Machine-learning estimates, not calculations

crystal & symmetry & system & functional & remark & result \\
\hline
HfO2 & Pca21 & Al on Hf's site next to Sr on Hf's site & ML-predicted HSE06 & shallow levels aren't counted & -1/-3 thermodynamic level (from VBM) 1.87 eV \\
BeO & P63mc & Sb migration by the interstitial mechanism, wurtzite, charge +5 & ML-estimated r2SCAN & - & long-range migration barrier 3.94 eV \\
3C-SiC & - & P atom at an interstitial site carrying total charge +1 & ML-HSE06 & - & activation energy for migration 1.9 eV \\
β-Si3N4 & - & 1NN complex of Ti at a site normally held by Si with substitutional Zr on the Si site & surrogate HSE06 & - & binding energy with pair and constituents neutral 0.09 eV \\
alpha-Al2O3 & - & P occupying one O site paired with the Se_O substitutional defect at nearest-neighbour distance & ML-HSE06 & - & pair binding energy (P_O(0) + Se_O(0) → P_O–Se_O(0)) 0.66 eV \\
La2O3 & P-3m1 & migration of interstitial palladium, hexagonal, charge 0 & surrogate r2SCAN & - & hopping barrier for long-range diffusion 0.74 eV \\
C & Fd$\bar{3}$m, no. 227 & complex formed by a substitutional N atom and a substitutional vanadium atom & estimated HSE06 hybrid DFT & - & binding energy (positive if they attract) (between neutral defects) 3.2 eV \\
β-Ga2O3 & - & Ca_Ga-V_O complex & surrogate HSE06 & - & energy gain upon Ca_Ga(-1) + v_O(0) → Ca_Ga–v_O(-1) 0.31 eV \\
cubic BN & - & extra H atom between lattice sites as a nearest neighbour of a single Be interstitial & ML-HSE06 & - & binding energy of the complex formed via Be_i(+2) + H_i(+1) → Be_i–H_i(+3) -0.92 eV \\
rutile GeO2 & - & N on the O sublattice as a nearest neighbour of a single P atom replacing O & estimated HSE06 & - & binding energy of the +5 complex 1.94 eV \\
monoclinic ZrO2 & P21/c & nearest-neighbor pair of yttrium at a zirconium site and beryllium replacing a zirconium atom & ML-estimated HSE06 & - & equilibrium binding energy at the conduction band's bottom -0.05 eV \\
diamond cubic Si & Fd-3m & Ag on Si's site next to interstitial vanadium (V, which isn't a vacancy) & estimated HSE & shallow levels aren't counted & transition level above valence band (+1/0) 0.3 eV \\